Learned estimates of DFT results for materials that may not exist:

Compound; Space group; System; Functional; Remark; Result
CuPd(110) on TiSi2(001) (C49 structure); -; -; ML-r²SCAN+rVV10; this method failed a lab check; work of separation 3.78 J/m²
CeTh6Sn16TcO48; C2/m; -; ML-DFT (r2SCAN); -; formation energy -2.44 eV/atom
Fm-3m PbTe(100) on P-3m1 La2O2Se(0001); -; -; ML-r²SCAN+rVV10 with HSE06 band edges; -; valence offset (film less substrate) 0.64 eV
Ta3Ti2AlN5; Cm; -; ML-DFT (r2SCAN); -; shear modulus 170 GPa
Ga2B4Al3; Cmce; -; ML-DFT (r2SCAN); -; bulk modulus 132 GPa
amorphous Sb11P15Se74; -; -; ML-r²SCAN+rVV10; a learned potential made the glass; formation energy -0.01 eV/atom
Si5Ge19; I-43m; -; ML-DFT (r2SCAN); -; formation energy 0.05 eV/atom
BaLa2MgO5; I4/mcm; (112) surface, from the bulk band edges; ML-DFT (r2SCAN); -; ionization energy 4.74 eV